Machine-learning estimates, not calculations

We ran estimated r²SCAN+rVV10 on the Ti8C5(01-15)/rhombohedral GeTe(11-20) interface (remark: this method failed a lab check: work of separation) and found that its work per unit area to separate the interface into two free surfaces is 2.09 J/m².